Machine-learning estimates, not calculations

According to surrogate r2SCAN+rVV10, hexagonal SrCuAs(0001) with an orthorhombic TiSi(001) overlayer (remark: this method failed a lab check: work of separation) has an interfacial work of separation of 0.91 J m-2.

At the surrogate r2SCAN+rVV10 level, Pnma NiGe(101) on Pm-3m SmRh(110) shows an interfacial work of separation of 2.8 J m-2.

According to surrogate r2SCAN+rVV10, hcp Lu(10-10) with a cubic LuMg(100) overlayer has an interfacial work of separation of 2.25 J m-2.

At the surrogate r2SCAN+rVV10 level, cubic Ag3PO4(110) with a cubic KCl(110) overlayer shows an interfacial work of separation of 0.72 J m-2.

According to surrogate r2SCAN+rVV10, orthorhombic Ag2BaSnS4(001) with a fcc Pb(100) overlayer (remark: this method failed a lab check: work of separation) has an interfacial work of separation of 0.48 J m-2.

At the surrogate r2SCAN+rVV10 level, the Hf(0001)–GaN(11−20) interface (remark: this method failed its lab check) shows an interfacial work of separation of 3.27 J m-2.

At the surrogate r2SCAN+rVV10 level, cubic NiMnSb(111) with a fcc Al(110) overlayer shows an interfacial work of separation of 2.67 J m-2.

At the surrogate r2SCAN+rVV10 level, tetragonal Ba2ZnN2(101) with an orthorhombic ZrPtGe(001) overlayer (remark: this method failed a lab check: work of separation) shows an interfacial work of separation of 2.05 J m-2.

At the surrogate r2SCAN+rVV10 level, tetragonal SnO2(100) with a monoclinic Pd7Se2(001) overlayer (remark: this method failed a lab check: work of separation) shows an interfacial work of separation of 0.88 J m-2.

At the surrogate r2SCAN+rVV10 level, tetragonal PrSF(001) with a fcc Ni(111) overlayer (remark: this method failed a lab check: work of separation) shows an interfacial work of separation of 1.85 J m-2.

At the surrogate r2SCAN+rVV10 level, hexagonal Re(10-10) with a β-WP2(010) overlayer shows an interfacial work of separation of 3.25 J m-2.

According to surrogate r2SCAN+rVV10, I4/mcm Fe2B(101) on I41md NbAs(001) has an interfacial work of separation of 4.51 J m-2.

At the surrogate r2SCAN+rVV10 level, the Mo(110)–Na2O(110) interface (remark: this method failed a lab check: a work of adhesion's change between two substrates) shows an interfacial work of separation of 1.51 J m-2.

According to surrogate r2SCAN+rVV10, I4/mmm ZrH2(112) on Pm-3m PbTiO3(110) (remark: this method failed a lab check: work of separation) has an interfacial work of separation of 2.36 J m-2.

According to surrogate r2SCAN+rVV10, hexagonal MoC(10-10) with a cubic ZrMo2(111) overlayer has an interfacial work of separation of 5.61 J m-2.

According to surrogate r2SCAN+rVV10, R-3 BiI3(01-12) on R-3m Sb2Te3(0001) has an interfacial work of separation of 0.21 J m-2.

According to surrogate r2SCAN+rVV10, orthorhombic V2B3(010) with a rutile RuO2(100) overlayer has an interfacial work of separation of 5.11 J m-2.

According to surrogate r2SCAN+rVV10, tetragonal BaS3(100) with an orthorhombic NiSi(001) overlayer (remark: this method failed a lab check: work of separation) has an interfacial work of separation of 1.22 J m-2.

At the surrogate r2SCAN+rVV10 level, hexagonal Hf5Ge3(10-10) with an orthorhombic Ru5Si3(110) overlayer shows an interfacial work of separation of 4.7 J m-2.

According to surrogate r2SCAN+rVV10, Im-3m Li(110) on Fm-3m K2Se(110) (remark: this method failed a lab check: work of separation) has an interfacial work of separation of 0.53 J m-2.

At the surrogate r2SCAN+rVV10 level, Fm-3m NbN(100) on Pnma TlF3(010) (remark: this method failed a lab check: work of separation) shows an interfacial work of separation of 4.17 J m-2.

At the surrogate r2SCAN+rVV10 level, trigonal Co2AlSi2(01-11) with a L12 NbRh3(100) overlayer shows an interfacial work of separation of 4.89 J m-2.

According to surrogate r2SCAN+rVV10, orthorhombic Sb2S3(101) with a cubic Ir(100) overlayer (remark: this method failed a lab check: work of separation) has an interfacial work of separation of 3.12 J m-2.

According to surrogate r2SCAN+rVV10, rhombohedral MnTiO3(01-12) with a trigonal SiO2(10-10) overlayer has an interfacial work of separation of 3.68 J m-2.